Crystal & Space group & System & Theory & Remark & Result \\
\hline
Fe1 Li6 Ni2 S9 U1 & P212121 & - & ML-r2SCAN and r2SCAN+rVV10 & - & static k value 13 \\
Ba1 Cu1 Gd1 O1 S2 & Cmcm & - & ML-r2SCAN+rVV10 & - & effective mass of electrons 0.7 m_0 \\
In0.3125Ga0.6875As0.4375P0.5625/AlAs1−xPx (x = 0.4375) heterojunction grown on GaAs(001) & - & - & ML-HSE06 with spin–orbit coupling & this method failed a lab check & barrier height for electrons going from In0.3125Ga0.6875As0.4375P0.5625 to AlAs0.5625P0.4375 -0.1 eV \\
a-GeSiAs (atomic ratio Ge:Si:As = 14:9:77) & - & - & ML-r2SCAN+D3 & a learned potential made the glass & estimated electronic band gap ignoring tail states 1.4 eV \\
zinc selenite (ZnSeO3) & Pbca & - & ML-r²SCAN & - & average linear thermal expansion coefficient at 300 K 12 ×10⁻⁶ K⁻¹ \\
Ga3 O8 Os1 Sn3 & Amm2 & - & ML-r²SCAN & - & bulk modulus 84 GPa \\
Bi1 O3 Sc1 & I-42d & - & ML-HSE06 & without LO-TO splitting & highest optical phonon frequency at Γ 642 cm-1 \\
a-Si–Ge–Al–O (15.1 at.% Si, 12.7 at.% Ge, 6.5 at.% Al and 65.6 at.% O) & - & - & ML-r2SCAN+rVV10 & a learned potential made the glass & ΔE_form -2.5 eV atom⁻¹ \\
GaAl2N3 & Imm2 & Mg on Al's site & an ML model of the study of a defect (r2SCAN, against HSE06's band edges) & further charges may be stable & ΔEf of the defect at midgap under optimal growth conditions for its formation 0.9 eV \\
Cu1 Mg6 Si1(010) slab & Amm2 & - & ML-r²SCAN & - & energy of adsorption of CH3 (r²SCAN meta-GGA) 0.3 eV \\
a-Si–Mg–Al–Sr–O (20.6 at.% Si, 6.5 at.% Mg, 6.1 at.% Al, 5 at.% Sr and 61.8 at.% O) & - & - & ML-r2SCAN with HSE06's shift & a learned potential made the glass; this method failed a lab check & estimated Tauc gap 6.3 eV \\
In1 Te3(201) slab & Cmcm & - & ML-r²SCAN & - & electron work function 4.9 eV \\
R-3m LiPb(11-20) on P42/mnm MgH2(100) & - & - & ML-r2SCAN+rVV10 & this method failed a lab check & work of separation 0.6 J m⁻² \\
Nb1 O4 Ti4 & I4/m & - & ML-r2SCAN+rVV10 & - & estimated band-gap energy 0.0 eV \\
Cu on InAs(001) & - & - & ML-r²SCAN & - & interface energy per unit area 1.0 J m⁻² \\
Ga3 N8 P3 & P4332 & - & ML-r²SCAN & - & electronic part of the relative permittivity at the r²SCAN level 5.1 \\